Surrogate-model predictions

diamond-cubic C [Fd3̄m], diffusion of the I(C)-V(C) complex, charge state -1 / ML-estimated HSE / migration barrier: 9.94 eV
monoclinic ZrO₂ [P2₁/c], migration of the B interstitial, charge state +1 / ML-estimated r²SCAN / migration barrier: 1.3 eV
wurtzite BeO [P6₃mc], migration of the W interstitial, charge state +2 / surrogate r²SCAN / migration barrier: 2.1 eV
tetragonal SnO [P4/nmm], migration of the Mo interstitial, charge state +2 / ML-r²SCAN / migration barrier: 1.06 eV
rutile SnO₂ [P4₂/mnm], migration of the Sr interstitial, charge state +2 / ML-estimated r²SCAN / migration barrier: 0.56 eV
hexagonal SiC (silicon carbide) [P6_3mc], carbon-vacancy-assisted migration of carbon-site manganese, 4H, triply positive / estimated r²SCAN / migration barrier: 5.16 eV
anatase TiO₂ [I4₁/amd], migration of the Fe interstitial, charge state +2 / surrogate r²SCAN / migration barrier: 0.83 eV
diamond-cubic Ge [Fd3̄m], diffusion of the I(Ge)-V(Ge) complex, charge state +1 / ML-estimated r²SCAN / migration barrier: 1.45 eV
hexagonal La₂O₃ [P3̄m1], migration of the Ta interstitial, charge state +1 / ML-HSE / migration barrier: 1.37 eV
zinc blende GaP [F4̄3m], diffusion of the Te(P)-V(P) complex, charge state +2 / ML-predicted r²SCAN / migration barrier: 2.88 eV
zinc blende GaSb [F4̄3m], diffusion of the Ti(Ga)-V(Ga) complex, charge state -2 / ML-predicted r²SCAN / migration barrier: 1.76 eV
zinc blende GaAs [F4̄3m], diffusion of the O(As)-V(As) complex, charge state -2 / ML-HSE / migration barrier: 2.77 eV